ML estimates for known or invented materials (not first-principles results):

ML-r2SCAN meta-GGA run on Sr (P6_3/mmc, #194), single ruthenium impurity atom finished: heat of solution from its element = 1.2 eV
ML-r2SCAN+U+rVV10 run on NiSiBO4 (I-4, #82) finished: shear modulus = 67 GPa